Output of a DFT surrogate for materials that may not exist (not first-principles results):

[ML-r2SCAN meta-GGA] hexagonal Fe6Tc2Zn (P-62m, no. 189), (11-20) slab: adsorption energy of O by r2SCAN = -1.41 eV